Estimated by a model fitted to DFT

Task: estimate the surrogate HSE result for vacancy-mediated beryllium diffusion on the boron sublattice in zinc-blende boron arsenide (F-43m) (q=+2).
Answer: migration barrier 3.14 eV

Q: What does ML-estimated HSE give for chromium diffusing interstitially in cuprite copper(I) oxide (Pn-3m) (q=+1)?
A: The migration barrier is 0.34 eV.

Q: What does ML-HSE give for molybdenum diffusing interstitially in zinc-blende indium phosphide (F-43m) (q=+1)?
A: The migration barrier is 1.11 eV.

Task: estimate the ML-r²SCAN result for lutetium diffusing interstitially in rutile titanium dioxide (P4_2/mnm) (q=+3).
Answer: migration barrier 1.57 eV

Q: What does ML-HSE give for tungsten diffusing interstitially in zinc-blende ZnTe (F-43m) (q=+4)?
A: The migration barrier is 1.54 eV.

Task: estimate the ML-r²SCAN result for vanadium diffusing interstitially in bulk 2H-tungsten disulfide (P6_3/mmc) (q=+3).
Answer: migration barrier 1.27 eV

Task: estimate the ML-HSE result for scandium diffusing interstitially in zinc-blende ZnS (F-43m) (q=+1).
Answer: migration barrier 1.11 eV

Task: estimate the estimated r²SCAN result for vacancy-mediated niobium diffusion on the iridium sublattice in fcc iridium (Fm-3m).
Answer: migration barrier 2.46 eV

Task: estimate the ML-r²SCAN result for vacancy-mediated selenium diffusion on the fluorine sublattice in fluorite-type calcium fluoride (Fm-3m) (q=-2).
Answer: migration barrier 3.21 eV

Task: estimate the ML-predicted r²SCAN result for Cu migration by the interstitial mechanism in BN (P63/mmc) (hexagonal, charge -1).
Answer: migration barrier 0.15 eV

Task: estimate the ML-r²SCAN result for vanadium diffusing interstitially in bixbyite yttria (Ia-3) (q=+5).
Answer: migration barrier 1.85 eV

Q: What does estimated HSE give for gold diffusing interstitially in zircon-type hafnium silicate (I4_1/amd) (q=+3)?
A: The migration barrier is 1 eV.